crystal & space group & functional & mean atomic volume [Å^3/atom] \\
\hline
ScMgSe2 & P4/mmm & ML-DFT-r2SCAN & 21 \\
LaY$_{4}$Ru$_{5}$ & C2/m & ML-DFT-r2SCAN & 21 \\
In3CrF6 & R-3 & ML-DFT-r2SCAN & 17 \\
TaZnIr$_{2}$ & P4/mmm & ML-DFT-r2SCAN & 15 \\
Fe$_{5}$Pt$_{2}$ & I4/mmm & ML-DFT-r2SCAN & 13 \\
Rb$_{3}$Fe$_{12}$CuTe$_{11}$Se$_{3}$ & I222 & ML-r²SCAN+rVV10 & 26 \\
Sc3CuS & Cmcm & ML-DFT-r2SCAN & 19 \\
BaY2MgS3O2 & Fmmm & ML-DFT-r2SCAN & 20 \\